Values estimated by a neural network for real and hypothetical materials

tetragonal Co8As (I4/mmm, No. 139) | ML-DFT (r2SCAN) | shear modulus μ 80 GPa
rhombohedral Mg2Au4InSn (0001) (R-3m, No. 166) | ML-DFT (r2SCAN) | work function φ 4.52 eV
tetragonal MnAl8Sb16Pt7N8 (P4/mmm, No. 123) | ML-hybrid DFT (HSE06) | predicted band gap 0.00 eV
KNO2 (P3121), (01-12) surface | ML-DFT (r2SCAN) | γ_surf 0.19 J/m^2
Ti–Si–S glass (17 at.% Ti, 39 at.% Si and 44 at.% S) | ML-r2SCAN+rVV10 (remark: a learned potential made the glass) | elastic modulus 50.0 GPa
trigonal VFe4Ru (10-11) (P3m1, No. 156) | ML-DFT (r2SCAN) | γ_surf 2.68 J/m^2
amorphous Ta54Ga38La8 oxide | ML-DFT (r2SCAN) (remark: a learned potential made the glass) | ε_s 15.1
Al0.3Si0.29Ti0.26Sc0.15Ox glass | an ML model of a learned potential | mass density (ρ) 3.08 g/cm3
cubic SbCoSe (P2_13, No. 198), point defect Br_Se | ML-hybrid DFT (HSE06) (remark: further charges may be stable) | (+/0) donor level above the valence band 1.02 eV
monoclinic Rb2VS3 (11-1) (C2/m, No. 12) | ML-r2SCAN+rVV10 | ionization potential (IP) 3.62 eV
triclinic ZnSnSiO5 (P1, No. 1), point defect Dy_Zn | ML-DD-RSH-CAM (remark: further charges may be stable; 4f levels left out) | (+/0) donor level above the valence band 5.64 eV
MgPd(100) on 4H SiC(0001)A | ML-r2SCAN+rVV10 (remark: this method failed a lab check) | work of separation per unit area 3.89 J/m^2
orthorhombic KY2CuSe4 (Cmcm, No. 63) | ML-r2SCAN+rVV10 and PBEsol | ε_inf 7.63
KNaTe (Pnma), at 300 K | ML-DFT (r2SCAN) | phonon thermal conductivity of the isotopically pure crystal 1.48 W/(m·K)
orthorhombic Ti3AuSb5 (Pmmn, No. 59) | ML-DFT (r2SCAN) | ΔH_f -0.36 eV atom⁻¹
tetragonal ordered Ba0.75Sr0.25V (P4/mmm, No. 123) | ML-DFT (r2SCAN) | Drude plasma frequency 1.94 eV